{"formula": "As4 Cd1 In4 S1", "sg": "R3m", "case": "H_i", "xc": "ML-r2SCAN+rVV10 with HSE06 band edges", "remark": "further charges may be stable", "(1+/0) defect level above the top of the valence band [eV]": 0.5}